Estimates for ideal, clean interfaces

Ba3P4(010)/Rb2Se(110) junction / ML-estimated r²SCAN+rVV10 / work of separation 0.6 J/m²
P63/mmc Mo2GaC(0001) on P-4m2 Ga2AsP(100) [zincblende (110)] / ML-estimated r²SCAN+rVV10 (remark: this method failed a lab check: work of separation) / work of separation 3.3 J/m²